Rough figures, taken from calculations and perturbed at random

{"compound": "HfZrO4", "space_group": "Pc", "system": "Ti_Hf substitutional defect next to Al at a site normally held by Zr, an ordered alloy", "method": "approximate HSE06", "charge-neutral pair binding energy [eV]": 0.36}
{"compound": "2H-MoS2", "space_group": "P63/mmc", "system": "F_S-V_Mo pair", "method": "approximate HSE06", "reaction energy gain for F_S(0) + v_Mo(-2) → F_S–v_Mo(-2) [eV]": 2.33}